Machine-learning estimates, not calculations

Crystal  Space group  System  Theory  Remark  Result
beta-silicon nitride  -  K dopant on a Si site neighboring an O dopant on a N site  ML-HSE06 hybrid DFT  shallow levels aren't counted  transition level above valence band (+2/+1) 0.12 eV
hexagonal La2O3  P-3m1  Fe on La's site next to a vacancy of O  estimated HSE06 hybrid DFT  shallow levels aren't counted  transition level above valence band (-2/-3) 4.82 eV
zircon-type hafnium orthosilicate  I4$_{1}$/amd  Ti hopping between interstitial positions, charge state 0  estimated r2SCAN meta-GGA  -  migration barrier 0.69 eV
monoclinic zirconium oxide  -  C dopant on an O site neighboring a Cl interstitial defect  ML-predicted HSE06 hybrid DFT  -  binding energy (positive if they attract) (between neutral defects) 1.63 eV